C2/c Cu₆Sn₅ (100) with a P6₃/mmc La (0001) overlayer by ML-r2SCAN+rVV10 (remark: this method failed a lab check) → work of separation 2.4 J/m²
Bi (0001)/single-layer h-BN contact by ML-r2SCAN+rVV10 → unrelaxed work of separation 0.2 J/m²
F4̄3m AlSb (100) with a Pm3̄m ThRh₃ (100) overlayer by ML-r2SCAN+rVV10 (remark: this method failed a lab check) → work of separation 3.9 J/m²
Li₄NiMn₃(PO₄)₄ in Pmm2 by ML-r2SCAN+U → hole mass 8 m_e
Sc₁₃Si₃Pd₇ in P6₃mc by ML-PBEsol → resistivity at 300 K 220 μΩ cm
Rb₂Bi₂Ga₂O₇ in P3̄m1 by ML-r2SCAN → hole mass 9 m_e
amorphous tungsten indium niobium oxide (In/(W+In+Nb) = 0.21, Nb/(W+In+Nb) = 0.08) by ML-r2SCAN+rVV10 (remark: a learned potential made the glass) → formation energy -2.2 eV/atom
RbNiP in P4/nmm by ML-r2SCAN → bulk modulus 21 GPa
Rh (100)/single-layer SnO contact by ML-r2SCAN+rVV10 → unrelaxed work of separation 2.7 J/m²
amorphous hafnium zirconium tantalum magnesium oxide (Zr/(Hf+Zr+Ta+Mg) = 0.39, Ta/(Hf+Zr+Ta+Mg) = 0.18, Mg/(Hf+Zr+Ta+Mg) = 0.03) by ML-r2SCAN+rVV10 (remark: a learned potential made the glass) → formation energy -3.5 eV/atom
B₁₈H₁₆CdCl₁₄O₂ (011̄) in P1̄, from the bulk band edges by ML-HSE06 → ionization potential 7.4 eV
La₂V₆Fe₁₀Ge₇ (101̄2) in P6₃/mcm by ML-r2SCAN → surface energy 1.7 J/m2